Compound & Symmetry & Functional & low-frequency dielectric constant \\
\hline
barium beryllium cobalt oxide (BaBeCo2O5) & C2 & ML-DFT-r2SCAN & 14.0 \\